Estimates for ideal, clean interfaces

| formula | method | remark | work of separation [J m⁻²] |
|---|---|---|---|
| pentatungsten trisilicide (100) [I4/mcm]/barium hexafluorostannate (11-20) [R-3] junction | ML-estimated r2SCAN+rVV10 | this method failed a lab check: work of separation | 0.8 |
| NbRu(101) [P4/mmm]/germanium difluoride (011) [P2₁2₁2₁] junction | ML-estimated r2SCAN+rVV10 | this method failed a lab check: work of separation | 1.9 |
| Zr₅Ge₃(10-10) [P6₃/mcm]/scandium tantalate (010) [P2/c] junction | ML-estimated r2SCAN+rVV10 | this method failed a lab check: work of separation | 1.8 |
| MnPd(110) [P4/mmm]/silver gallium sulfide (110) [I-42d] junction | ML-estimated r2SCAN+rVV10 | this method failed a lab check: work of separation | 1.5 |
| molybdenum mononitride (10-10) [P6₃mc]/iridium monosilicide (101) [Pnma] junction | ML-estimated r2SCAN+rVV10 | - | 2.9 |
| LiPd(10-10) [P-6m2]/cesium dichloroiodide (10-11) [R-3m] junction | ML-estimated r2SCAN+rVV10 | this method failed a lab check: work of separation | 1.9 |
| calcium fluoride (111) [Fm-3m]/K₂PtS₂(011) [Immm] junction | ML-estimated r2SCAN+rVV10 | - | 0.4 |
| lead telluride (110) [Fm-3m]/thulium oxysulfide (0001) [P-3m1] junction | ML-estimated r2SCAN+rVV10 | - | 0.5 |
| rubidium oxide (111) [Fm-3m]/beryllium telluride (100) [F-43m] junction | ML-estimated r2SCAN+rVV10 | - | 0.5 |
| hafnium oxide (11-1) [P2₁/c]/Na₂HgO₂(001) [I4/mmm] junction | ML-estimated r2SCAN+rVV10 | - | 0.7 |
| SrHg(111) [Pm-3m]/TbZn(111) [Pm-3m] junction | ML-estimated r2SCAN+rVV10 | - | 1.9 |
| YCuS₂(001) [Pnma]/strontium nitride iodide (0001) [R-3m] junction | ML-estimated r2SCAN+rVV10 | - | 0.8 |
| niobium arsenide (001) [I4₁md]/thorium(111) [Fm-3m] junction | ML-estimated r2SCAN+rVV10 | - | 3.5 |
| calcium fluoride (111) [Fm-3m]/barium magnesium tungstate (111) [Fm-3m] junction | ML-estimated r2SCAN+rVV10 | - | 0.7 |
| Pm-3m LuPd(100) on Pm-3m TmAu(100) | ML-estimated r2SCAN+rVV10 | - | 3.7 |
| B₁₃C₂(01-12) [R-3m]/PrHg(100) [Pm-3m] junction | ML-estimated r2SCAN+rVV10 | - | 4 |